Predictions of a model fitted to DFT for possibly hypothetical materials (not first-principles results)

- ZrVB4 (P6/mmm): ML-DFT (r2SCAN) intraband plasma frequency 5.38 eV
- amorphous Sn66Ga28Se6 oxide: ML-r²SCAN+rVV10 (remark: a learned potential made the glass) volumetric mass density 6.19 g/cm³
- Sr5Sb8Ru2O30 (P2), O migration by the interstitial mechanism, path: the easiest: ML-HSE06 on a learned potential's paths diffusion barrier 1.36 eV
- TiO2 (101) (I4_1/amd) covered by FeRh (100): ML-r²SCAN+rVV10 with HSE06 band edges (remark: this method failed a lab check) electron injection barrier 0.19 eV
- ZnPdTeOF6 (C2/m): ML-r²SCAN+rVV10 modulus of rigidity 18.2 GPa
- amorphous SnInAlWOx (Sn:In:Al:W = 53:26:13:8): ML-DFT (r2SCAN) (remark: a learned potential made the glass) static dielectric constant ε_0 14.5
- Pr8Nb7O24 (P-3m1): ML-r²SCAN, from the Fermi surface average Drude plasma frequency 1.54 eV
- Al0.5625Ga0.4375As0.375P0.625/GaAs0.5625P0.4375 on GaAs0.875P0.125(001): ML-HSE06+SOC (remark: this method failed a lab check) CBO (GaAs0.5625P0.4375 relative to Al0.5625Ga0.4375As0.375P0.625) 0.25 eV
- monolayer SnSe2 on Os(0001): ML-r²SCAN+rVV10 with HSE06 band edges (remark: this method failed a lab check) electron injection barrier 0.32 eV
- GaGe2Bi (R3m), (12-32) facet: ML-RPBE RPBE ΔE_ads(*O) 0.25 eV
- HfTi2TaN4 (P2/m): ML-DFT (r2SCAN) modulus of rigidity 179 GPa
- InP0.5625As0.4375–In0.6875Ga0.3125As0.5P0.5 heterointerface on GaSb(001): ML-HSE06+SOC (remark: this method failed a lab check) CBO (In0.6875Ga0.3125As0.5P0.5 relative to InAs0.4375P0.5625) -0.01 eV